A fitted model's guesses

| formula | theory | remark | result |
|---|---|---|---|
| GaAs0.6875Sb0.3125/In0.0625Al0.875Ga0.0625As on InP(001) | ML-HSE06+SOC | this method failed a lab check | conduction band lineup (In0.0625Al0.875Ga0.0625As measured from GaAs0.6875Sb0.3125) 0.34 eV |
| interface of In0.3125Ga0.6875As0.1875P0.8125 with AlAs (substrate: In0.0625Al0.9375As(001)) | ML-HSE06+SOC | this method failed a lab check | conduction band lineup (AlAs measured from In0.3125Ga0.6875As0.1875P0.8125) 0.01 eV |
| In0.9375Ga0.0625P/Al0.5Ga0.5P on GaAs(110) | ML-HSE06+SOC | this method failed a lab check | conduction band lineup (Al0.5Ga0.5P measured from In0.9375Ga0.0625P) 0.19 eV |
| In0.5Ga0.5As0.9375Sb0.0625/InAs on In0.25Al0.75As(001) | ML-HSE06+SOC | this method failed a lab check | conduction band lineup (InAs measured from In0.5Ga0.5As0.9375Sb0.0625) -0.20 eV |
| interface of InAlP (87.5% In) with InPAs (81.25% As) (substrate: InP(001)) | ML-HSE06+SOC | this method failed a lab check | conduction band lineup (InP0.1875As0.8125 measured from In0.875Al0.125P) -0.55 eV |
| interface of SiGe (18.75% Ge) with SiGe (34.375% Ge) (substrate: Si0.5Ge0.5(001)) | ML-HSE06+SOC | this method failed a lab check | conduction band lineup (Si0.65625Ge0.34375 measured from Si0.8125Ge0.1875) 0.15 eV |
| interface of In0.1875Ga0.8125As0.3125Sb0.6875 with GaAsSb (68.75% Sb) (substrate: GaSb(001)) | ML-HSE06+SOC | this method failed a lab check | conduction band lineup (GaAs0.3125Sb0.6875 measured from In0.1875Ga0.8125As0.3125Sb0.6875) 0.05 eV |
| interface of InAlP (68.75% In) with AlGaAs (87.5% Al) (substrate: InP(001)) | ML-HSE06+SOC | this method failed a lab check | conduction band lineup (Al0.875Ga0.125As measured from In0.6875Al0.3125P) -0.05 eV |
| interface of InGaAs (50% In) with Al0.5625Ga0.4375As0.4375Sb0.5625 (substrate: InP(001)) | ML-HSE06+SOC | this method failed a lab check | conduction band lineup (Al0.5625Ga0.4375As0.4375Sb0.5625 measured from In0.5Ga0.5As) 1.02 eV |
| interface of GaSb with CdSe (substrate: In0.25Al0.75Sb(001)) | ML-HSE06+SOC | this method failed a lab check | conduction band lineup (CdSe measured from GaSb) -0.47 eV |
| interface of In0.0625Al0.3125Ga0.625N with ZnO (substrate: Cd0.125Zn0.875O(0001)) | ML-HSE06+SOC | this method failed a lab check | conduction band lineup (ZnO measured from In0.0625Al0.3125Ga0.625N) -0.50 eV |
| interface of GaSb with Al0.8125Ga0.1875As0.875Sb0.125 (substrate: GaAs(110)) | ML-HSE06+SOC | this method failed a lab check | conduction band lineup (Al0.8125Ga0.1875As0.875Sb0.125 measured from GaSb) 0.13 eV |